Machine-learning estimates, not calculations

crystal & space group & case & theory & remark & result \\
\hline
Ga1 N1 & - & Si$_{Ga}$-W$_{Ga}$ associate & estimated HSE06 & shallow levels aren't counted & transition level above valence band (+4/+3) 0.71 eV \\
Al1 N1 & - & Bi diffusing interstitially, triply positive & ML-predicted HSE06 & - & migration barrier 1.92 eV \\
4H-SiC & P6$_{3}$mc, no. 186 & Se$_{Si}$-N$_{i}$ associate & ML-estimated HSE06 & - & binding energy (positive if they attract) (Fermi level at the conduction band's bottom) 0.93 eV \\
Ge & - & Re$_{Ge}$-Sn$_{Ge}$ associate & ML-predicted HSE06 & - & binding energy (positive if they attract) (Re_Ge(+3) + Sn_Ge(0) → Re_Ge–Sn_Ge(+3)) 0.09 eV \\
Pt & - & Ta–vacancy pair moving on the Pt sublattice & ML-r2SCAN & - & migration barrier 1.53 eV \\
Hf1 O2 & Pca2$_{1}$, no. 29 & La$_{Hf}$-Na$_{i}$ associate & surrogate HSE06 & shallow levels aren't counted & transition level above valence band (+1/0) 0.6 eV \\
In1 P1 & - & Y$_{In}$-H$_{i}$ associate & ML-predicted HSE06 & - & binding energy (positive if they attract) (between neutral defects) 0.22 eV \\
tetragonal ZrO$_{2}$ & - & Ga diffusing interstitially, triply positive & ML-r2SCAN & - & migration barrier 1.97 eV \\